Values estimated by a neural network for known or invented materials

ML-r2SCAN+rVV10 run on RbAuAs (Imm2, No. 44) finished: bulk modulus = 31.0 GPa
ML-r2SCAN+rVV10 run on two-layer TaOBr₂ slab (remark: this method failed a lab check) finished: work of separation = 0.234 J/m²